Learned estimates of DFT results for materials that may not exist (not simulated directly).

ScCsO2 (R3, no. 146) was studied in ML-r²SCAN, where its mean lattice thermal conductivity with one isotope of each element at 300 K by the Boltzmann equation in r2SCAN equals 1.71 W/(m K).

Within ML-r²SCAN+rVV10, Ba2TeCl2 (P-3m1, no. 164) is found to have a mean lattice thermal conductivity with one isotope of each element at 300 K by the Boltzmann equation in r2SCAN of 2.72 W/(m K).

Within ML-r²SCAN, CaHgTi2O6 (R3) is found to have a mean lattice thermal conductivity with one isotope of each element at 300 K by the Boltzmann equation in r2SCAN of 3.05 W/(m K).

Within ML-r²SCAN+rVV10, MgGdCsSe3 (Cmcm, no. 63) (300 K) is found to have an isotopically pure lattice thermal conductivity of 1.50 W/(m K).

Within ML-r²SCAN+U, melilite-type MnBa2Si2O7 (300 K) is found to have an isotopically pure lattice thermal conductivity of 2.58 W/(m K).

Sr3SeO5 (P4/ncc, no. 130) (300 K) was studied in ML-r²SCAN, where its isotopically pure lattice thermal conductivity equals 1.30 W/(m K).

Zn2SeS2 (C2/m, no. 12) (300 K) was studied in ML-r²SCAN+rVV10, where its isotopically pure lattice thermal conductivity equals 4.7 W/(m K).

Within ML-r²SCAN, BaCaMo2O8 (R-3, no. 148) (300 K) is found to have an isotopically pure lattice thermal conductivity of 1.21 W/(m K).

Ga6Re2CrSrK2P12 (Cm, no. 8) (temperature: 300) was studied in ML-r²SCAN, where its mean lattice thermal conductivity with one isotope of each element at 300 K by the Boltzmann equation in r2SCAN equals 5.8 W/(m K).

Within ML-r²SCAN+rVV10, AgBe2AlTe4 (I-42m) is found to have a mean lattice thermal conductivity with one isotope of each element at 300 K by the Boltzmann equation in r2SCAN of 7.0 W/(m K).

Within ML-r²SCAN, BeNiGe2N4 (Pc, no. 7) (temperature: 300) is found to have a mean lattice thermal conductivity with one isotope of each element at 300 K by the Boltzmann equation in r2SCAN of 48 W/(m K).

PbCaTe2 (Fd-3m, no. 227) (300 K) was studied in ML-r²SCAN, where its isotopically pure lattice thermal conductivity equals 1.53 W/(m K).

Within ML-r²SCAN, In2Po2O7 (Fd-3m, no. 227) is found to have a mean lattice thermal conductivity with one isotope of each element at 300 K by the Boltzmann equation in r2SCAN of 1.63 W/(m K).

CdNi2O3 (Cmc21, no. 36) (temperature: 300) was studied in ML-r²SCAN, where its mean lattice thermal conductivity with one isotope of each element at 300 K by the Boltzmann equation in r2SCAN equals 9.4 W/(m K).

SrSi6N8 (Imm2, no. 44) (300 K) was studied in ML-r²SCAN, where its isotopically pure lattice thermal conductivity equals 14.8 W/(m K).

ScSbO3 (Pnma, no. 62) (300 K) was studied in ML-r²SCAN, where its isotopically pure lattice thermal conductivity equals 4.3 W/(m K).

Within ML-r²SCAN, Sc7FeCl12 (P-1, no. 2) (300 K) is found to have an isotopically pure lattice thermal conductivity of 1.89 W/(m K).

Within ML-r²SCAN+rVV10, Bi2GeSe5 (P21/c, no. 14) is found to have a mean lattice thermal conductivity with one isotope of each element at 300 K by the Boltzmann equation in r2SCAN of 0.53 W/(m K).

Within ML-r²SCAN, InSi4P (C2, no. 5) (temperature: 300) is found to have a mean lattice thermal conductivity with one isotope of each element at 300 K by the Boltzmann equation in r2SCAN of 16.1 W/(m K).

HfV8Cu4O11 (R-3m) (at 300 K) was studied in ML-r²SCAN, where its isotopically pure lattice thermal conductivity equals 10.0 W/(m K).

Within ML-r²SCAN, vuagnatite (CaAlSiO5H) (300 K) is found to have an isotopically pure lattice thermal conductivity of 8.7 W/(m K).

Within ML-r²SCAN+rVV10, WSeS (P-6m2) (temperature: 300) is found to have a mean lattice thermal conductivity with one isotope of each element at 300 K by the Boltzmann equation in r2SCAN of 91 W/(m K).

LiSm2YTe5 (I4mm) (at 300 K) was studied in ML-r²SCAN, where its isotopically pure lattice thermal conductivity equals 1.61 W/(m K).

HgMg2Se3 (Cc, no. 9) (300 K) was studied in ML-r²SCAN+rVV10, where its isotopically pure lattice thermal conductivity equals 1.24 W/(m K).

Mg16Te4Se9S3 (C2/c) (temperature: 300) was studied in ML-r²SCAN+rVV10, where its mean lattice thermal conductivity with one isotope of each element at 300 K by the Boltzmann equation in r2SCAN equals 2.65 W/(m K).

NbCu4La4RbO13 (P4/m, no. 83) (300 K) was studied in ML-r²SCAN+U, where its isotopically pure lattice thermal conductivity equals 2.81 W/(m K).

Within ML-r²SCAN, NaO2 (I-42d, no. 122) is found to have a mean lattice thermal conductivity with one isotope of each element at 300 K by the Boltzmann equation in r2SCAN of 1.70 W/(m K).

AlY3S6 (Pnnm, no. 58) (300 K) was studied in ML-r²SCAN, where its isotopically pure lattice thermal conductivity equals 2.04 W/(m K).

Cu4TiO4 (Pm) (at 300 K) was studied in ML-r²SCAN, where its isotopically pure lattice thermal conductivity equals 2.08 W/(m K).

KAu3GeS4 (Pbca) (at 300 K) was studied in ML-r²SCAN+rVV10, where its isotopically pure lattice thermal conductivity equals 0.61 W/(m K).

Sr6MgTi4Cr2O21 (P1) (at 300 K) was studied in ML-r²SCAN, where its isotopically pure lattice thermal conductivity equals 2.04 W/(m K).

Ag2Al2CsAsSe2S (P1, no. 1) was studied in ML-r²SCAN+rVV10, where its mean lattice thermal conductivity with one isotope of each element at 300 K by the Boltzmann equation in r2SCAN equals 0.57 W/(m K).